{"compound": "HfZnAg2Au7", "space_group": "C2/m", "method": "ML-DFT-r2SCAN", "free-carrier plasma frequency [eV]": 4.6}
{"compound": "AuCuEuIn", "space_group": "F-43m, No. 216", "method": "ML-DFT-r2SCAN", "free-carrier plasma frequency [eV]": 4.6}
{"compound": "BiGa2P", "space_group": "P-4m2, No. 115", "method": "ML-r2SCAN+rVV10", "free-carrier plasma frequency [eV]": 1.2}
{"compound": "Hf4MoZr", "space_group": "C2/m, No. 12", "method": "ML-DFT-r2SCAN", "free-carrier plasma frequency [eV]": 3.7}
{"compound": "Al7Cr16CuY16", "space_group": "R-3, No. 148", "method": "ML-DFT-r2SCAN", "free-carrier plasma frequency [eV]": 1.3}
{"compound": "Nb3OSb3Y", "space_group": "C2/m, No. 12", "method": "ML-DFT-r2SCAN", "free-carrier plasma frequency [eV]": 2.4}
{"compound": "InPr2Te", "space_group": "P-43m, No. 215", "method": "ML-r2SCAN+rVV10", "free-carrier plasma frequency [eV]": 2.9}
{"compound": "ScSiSm", "space_group": "I4/mmm, No. 139", "method": "ML-DFT-r2SCAN", "free-carrier plasma frequency [eV]": 2.2}
{"compound": "Ca3Pd2Si3", "space_group": "Cmcm, No. 63", "method": "ML-DFT-r2SCAN", "free-carrier plasma frequency [eV]": 3.4}
{"compound": "Hf3MgN8Ti4", "space_group": "R-3m, No. 166", "method": "ML-DFT-r2SCAN", "free-carrier plasma frequency [eV]": 5.5}
{"compound": "CaLi4Zn9", "space_group": "I4/mcm", "method": "ML-DFT-r2SCAN", "free-carrier plasma frequency [eV]": 4.3}
{"compound": "In3Nb2O5PtSn", "space_group": "R-3m, No. 166", "method": "ML-r2SCAN+rVV10", "free-carrier plasma frequency [eV]": 4.2}